ML estimates for real and hypothetical materials

GeO$_{2}$(10$\bar{1}$0) (P3$_{1}$21) on Ba$_{4}$Sb$_{2}$O(001) (I4/mmm); ML-r²SCAN+rVV10; interface dipole Δ: 2.4 eV
CaF$_{2}$(110) (Fm$\bar{3}$m) on BaSnO$_{3}$(110) (Pm$\bar{3}$m); ML-r²SCAN+rVV10; interface dipole Δ: -1.4 eV
SnO(001) (P4/nmm) on LaCuOS(001) (P4/nmm); ML-r²SCAN+rVV10; interface dipole Δ: -0.4 eV
Cr(111) (Im$\bar{3}$m) on SrS(100) (Fm$\bar{3}$m); ML-r²SCAN+rVV10; interface dipole Δ: 1.7 eV
TiO$_{2}$(110) (P4$_{2}$/mnm) on RbCaF$_{3}$(100) (Pm$\bar{3}$m); ML-r²SCAN+rVV10; interface dipole Δ: 2.2 eV
Ar(111) (Fm$\bar{3}$m) on PdSe$_{2}$(001) (Pbca); ML-r²SCAN+rVV10; interface dipole Δ: -0.2 eV
Co(100) (Fm$\bar{3}$m) on BAs(110) (F$\bar{4}$3m); ML-r²SCAN+rVV10; interface dipole Δ: -0.5 eV
ZnTe(110) (F$\bar{4}$3m) on Ba$_{2}$ZnN$_{2}$(110) (I4/mmm); ML-r²SCAN+rVV10; interface dipole Δ: 2.1 eV
Ti(10$\bar{1}$0) (P6$_{3}$/mmc) on K$_{2}$Se(111) (Fm$\bar{3}$m); ML-r²SCAN+rVV10; interface dipole Δ: 3.2 eV
MoC(11$\bar{2}$0) (P$\bar{6}$m2) on BaZnO$_{2}$(0001) (P3$_{1}$21); ML-r²SCAN+rVV10; interface dipole Δ: 1.6 eV
R-3m Ba3Nb2O8(0001) on Pnma CuSbS2(001); ML-r²SCAN+rVV10; interface dipole Δ: -1.7 eV
YB$_{2}$(10$\bar{1}$1) (P6/mmm) on HfO$_{2}$(100) (P4$_{2}$/nmc); ML-r²SCAN+rVV10; interface dipole Δ: 0.5 eV
Zr(0001) (P6$_{3}$/mmc) on GaP(110) (F$\bar{4}$3m); ML-r²SCAN+rVV10; interface dipole Δ: -0.2 eV
P6/mmm ZrB2(10-11) on Fd-3m Si(100); ML-r²SCAN+rVV10; interface dipole Δ: -0.6 eV
PtSi(101) (Pnma) on ScNbO$_{4}$(110) (P2/c); ML-r²SCAN+rVV10; interface dipole Δ: 1.1 eV
Ti$_{3}$Al(10$\bar{1}$0) (P6$_{3}$/mmc) on Cu$_{2}$CdGeSe$_{4}$(103) (I$\bar{4}$2m); ML-r²SCAN+rVV10; interface dipole Δ: -1.3 eV